Neither calculated nor measured, every value below is a machine-learned model's estimate of what the named method would find. Some random noise has been added.

At the surrogate r2SCAN level, the segregation energy (final minus initial energy as the dopant leaves the semiconductor interior for the best interface site) for Se substituting for Si at the buried interface of Ni-covered Si(001) (remark: an idealized interface) is about -1.9 eV.
For the vacancy-centred SeN2V cluster in Ge (Fd-3m) (remark: all defects neutral), the overall binding energy at the surrogate HSE06 level of theory is about 5.7 eV.
Within surrogate r2SCAN, the segregation energy (energy change on moving the dopant from inside the semiconductor to its most stable interface site) for substitutional Zn on the Si site located at the Si(001)/amorphous Al0.6Ti0.4O1.7 boundary (remark: an idealized interface; a learned potential made the glass) comes to 0.0 eV.
Note that the surrogate HSE06 pair dissociation energy (energy needed to split the neutral pair into isolated neutral defects) for the vanadium interstitial in the first coordination shell of a single N atom replacing P in InP is 1.4 eV.
At the surrogate r2SCAN level, the solute segregation energy (energy with the dopant at its preferred interface site less that with it in the semiconductor) for substitutional In placed at the VSi2 (CrSi2 type)-on-Ge(110) interface (remark: an idealized interface) is -0.7 eV.
Surrogate HSE06 puts the neutral-state binding energy for a defect pair in rutile SnO2 with B at an interstitial site next to O at an interstitial site at 2.08 eV.
Within the surrogate HSE06 approximation, the binding energy for the Cr interstitial adjacent to substitutional Ge on the Ti site in rutile TiO2 (remark: all defects neutral) takes the value 0.4 eV.
Surrogate HSE06 puts the binding energy (separated minus paired, all defects neutral) for Se on a host lattice site with the Sb-on-Ge substitution as its nearest neighbour in germanium at about 1.15 eV.
Going by surrogate r2SCAN, the relaxed adhesion energy (work per area to split the interface, minimized over which surface keeps the impurity) for the In(101)/Al-ended Ta2AlC(0001) (211 MAX structure) stack with N at a coverage of 0.60 ML between the layers (remark: not checked against measurements) should be about 0.6 J/m2.
We report the surrogate r2SCAN relaxed adhesion energy (work per area to split the interface, minimized over which surface keeps the impurity) for Pt(001) on In2O3(0001) (corundum structure) with 3.2e14 atoms/cm² of H where the two meet (remark: not checked against measurements) as 1.0 J/m².
Entry for the TiAl(101)-on-Pd-ended delafossite-type PdCoO2(0001) interface carrying 2.9e14 atoms/cm² of O (remark: not checked against measurements): surrogate r2SCAN relaxed separation energy per unit area = about 4.24 J/m².
Surrogate HSE06 predicts the pair stabilization energy (energy saved by combining two neutral defects into a neutral complex) for one Ta atom in place of a host Y atom and Zn at an interstitial site in adjacent positions in the Y2O3 (Ia-3) lattice to be 0.6 eV.
Note that the surrogate r2SCAN+rVV10 work of separation (relaxed, with the impurity staying on whichever surface gives the lower energy) for Ta-ended ε-TaN-type TaN(0001) coated with Ni(111), with C at 0.15 monolayer coverage at the boundary (remark: this method has passed no lab check, and failed one on pairs that react) is 5.5 J/m2.
If you need the pair binding energy (neutral charge states, negative if unbound) for a defect pair in bixbyite Y2O3 with an extra Ti atom between lattice sites next to the Li_Y substitutional defect, surrogate HSE06 gives 8.4 eV.
